Output of a DFT surrogate for materials that may not exist (not calculations):

We ran ML-r2SCAN on the (211) surface of ZrIn3 (space group Pm-3m) and found that its work function Φ is 4.07 eV.
We ran ML-r2SCAN on the (013) surface of Mn2CuGa2 (space group Pmma) and found that its work function Φ is 4.47 eV.
When the (001) surface of Y2ScSi2 (space group P4/mbm) is calculated with ML-PBEsol, the work function Φ is 3.33 eV.
When the (10-1) surface of Sc6C2OS3 (space group C2/m) is calculated with ML-r2SCAN, the work function Φ is 2.78 eV.